To the reader: each result here is what a machine-learned model estimates the named functional would give, not a calculation or measurement. Some random noise has been added.

Applied to fluorite-type NiSi2(111) coated with Ag(111), with 0.57 ML of S at the boundary (remark: this method has passed no lab check, and failed one on pairs that react), ML-estimated r2SCAN+rVV10 gives the relaxed work of adhesion as about 0.84 J/m2.
Using ML-estimated r2SCAN+rVV10, we find that the work of separation (relaxed separated slabs minus the joined interface, per unit area, with the impurity on its preferred side) for a film of Cr(110) on N-ended tungsten carbide-type TaN(0001) with an amount of B equivalent to 1/2 ML at the interface (remark: this method has passed no lab check, and failed one on pairs that react) is 3.6 J/m².
Result for the first-neighbour pair formed by an adsorbed Cl atom and the Bi-on-Se substitution in monolayer WSe2 (remark: all defects neutral), ML-estimated HSE06 level, defect-pair binding energy: about 1.31 eV.
ML-estimated HSE06 neutral-pair binding energy (positive when the pair is more stable than its separate neutral parts) for one Cd atom in place of a host Ge atom immediately neighbouring the Ag_Ge substitutional defect in Ge: 0.6 eV.
With exchange and correlation described by ML-estimated HSE06, the neutral-pair binding energy (positive when the pair is more stable than its separate neutral parts) for a single vacancy and Hf on the Si sublattice side by side in Si is about 3.3 eV.
If ML-estimated r2SCAN is used for an interface between amorphous SnO2 and Si(001) containing substitutional Be on the Si site (remark: an idealized interface; a learned potential made the glass), the resulting best-site segregation energy is about -1.7 eV.
The table lists the ML-estimated r2SCAN+rVV10 relaxed film-substrate work of separation for the Nb(110)/LaOCl(001) (matlockite structure) interface after the addition of N impurities at 8.9e14 cm⁻² (remark: this method failed a lab check: a work of adhesion's change between two substrates) as 0.7 J/m2.
The ML-estimated r2SCAN+rVV10 prediction for the impurity-modified work of separation of Sn(100) in contact with Ta-ended Ta2N(0001) (ε-Fe2N structure) across an interface containing H at 0.83 monolayer coverage (remark: this method has passed no lab check, and failed one on pairs that react) is about 2.05 J/m².
Estimated relaxed interfacial work of separation for the Ga(010)/WSi2(101) (molybdenum disilicide structure) junction incorporating S at an areal density of 7.4 nm^-2 (remark: this method has passed no lab check, and failed one on pairs that react) (ML-estimated r2SCAN+rVV10): 0.9 J/m².
If you need the neutral-state binding energy for a complex of substitutional Br and Li on the Si sublattice at nearest-neighbour separation in silicon, ML-estimated HSE06 gives 3.6 eV.
This section concerns Ti3Ga on Si(111) with B substituting for Si at the interface (remark: an idealized interface), whose segregation energy per dopant atom in ML-estimated r2SCAN is -1.04 eV.
Next is one vanadium atom in an interstitial position attached to a complex of one vacancy and three As on adjoining lattice sites in silicon (remark: all defects neutral), where ML-estimated HSE06 puts the incremental interstitial binding energy at 2.3 eV.
